# Estimates from a network trained on simulations (not first-principles results)

Task: estimate the ML-r²SCAN result for W2B on top of Si(110).
Answer: interfacial energy 1.53 J m⁻²

Task: estimate the ML-r²SCAN+U result for MgCa2As2 (space group Ibca).
Answer: enthalpy of formation -1.22 eV atom⁻¹

Q: What does ML-r²SCAN+rVV10 give for a bilayer of PbBi2Te2S2 (remark: this method failed a lab check)?
A: The work of adhesion (W_ad) is 0.291 J m⁻².

Task: estimate the ML-r²SCAN result for MoRh3 on InP(110).
Answer: interfacial energy 0.26 J m⁻²

Task: estimate the ML-r²SCAN and HSE06 result for Lu2Si2O7 (space group Fd-3m).
Answer: ε(0) 17.4

Q: What does ML-r²SCAN+rVV10 give for potassium hexafluoroyttrate (space group Fm-3m)?
A: The predicted VBM–CBM gap is 6.89 eV.

Q: What does an ML model of a dielectric-dependent hybrid with spin–orbit coupling give for PbTi0.25Zr0.75O3/PbSnO3, (001) orientation, at the in-plane lattice constant of PrScO3 (remark: this method failed a lab check)?
A: The conduction band offset E_c(PbSnO3) − E_c(PbZr0.75Ti0.25O3) is -0.46 eV.

Q: What does ML-r²SCAN give for CaCo2Si (space group Pmmn)?
A: The electrical resistivity at 300 K is 20.9 μΩ·cm.

Q: What does ML-r²SCAN with HSE06 band edges give for Y5Ge3 on top of BP(110) (remark: this method failed a lab check)?
A: The electron Schottky barrier is 1.27 eV.

Task: estimate the ML-r²SCAN+rVV10 result for the (001) facet of MgIn2SiP4 (space group I-4).
Answer: surface energy per unit area 1.15 J m⁻²

Q: What does ML-r²SCAN give for a NiTa electrode on Al2O3 (remark: a learned potential made the glass)?
A: The work per unit area to separate the interface without relaxation is 2.37 J m⁻².

Task: estimate the ML-r²SCAN result for ScTaSi8Se2 (space group C2/m).
Answer: free-carrier plasma frequency 1.80 eV

Task: estimate the ML-r²SCAN+rVV10 result for the (0001) facet of AgSm(CO3)2 (space group R-3) (remark: 4f levels left out).
Answer: ionization energy 5.74 eV

Task: estimate the ML-r²SCAN+rVV10 with HSE06 band edges result for tellurium substituting for oxygen (Te(O)) in C16H12K2O6 (space group P21/c) (remark: further charges may be stable).
Answer: (0/−1) CTL above the VBM 4.08 eV

Task: estimate the ML-r²SCAN with HSE06 band edges result for Zr on U's site in LiPaUO6 (space group P321) (remark: further charges may be stable).
Answer: (0/−1) CTL above the VBM 1.04 eV

Q: What does ML-r²SCAN give for a-TiO2–Sc2O3–SiO2–Ta2O5 (49.4 mol% TiO2, 22.7 mol% Sc2O3, 20.8 mol% SiO2, 7.1 mol% Ta2O5) (remark: a learned potential made the glass)?
A: The formation energy per atom is -3.13 eV atom⁻¹.

Q: What does ML-r²SCAN+rVV10 give for the (131) facet of KNa2AgBr4 (space group Cmcm)?
A: The ionization energy is 5.90 eV.

Q: What does ML-r²SCAN give for a dilute Se solute in niobium metal (space group P63/mmc)?
A: The E_sol relative to the pure solute element is -0.76 eV.

Task: estimate the ML-r²SCAN+U and HSE06 result for VMoF6 (space group R-3).
Answer: high-frequency dielectric constant 2.65

Q: What does ML-r²SCAN give for TaNi3 on top of F-terminated diamond(001)?
A: The interfacial energy is -1.67 J m⁻².

Task: estimate the ML-r²SCAN+rVV10 result for WN(10-10) on top of triclinic HfZrO4(001) [baddeleyite (001)] (remark: this method failed a lab check).
Answer: ideal work of separation (W_sep) 1.85 J m⁻²

Task: estimate the ML-r²SCAN+rVV10 with HSE06 band edges result for Ir(001) deposited on Sr-terminated SrHfO3(101).
Answer: electron Schottky barrier 2.65 eV

Q: What does ML-r²SCAN give for SrHg16Cd15O32 (space group C2/m) (remark: without LO-TO splitting)?
A: The maximum zone-center phonon frequency (no LO-TO splitting) is 677 1/cm.

Q: What does ML-r²SCAN+rVV10 give for Sb(0001) on B-ended Mo2B(001) (CuAl2 structure) (remark: this method failed a lab check)?
A: The separation work is 1.21 J m⁻².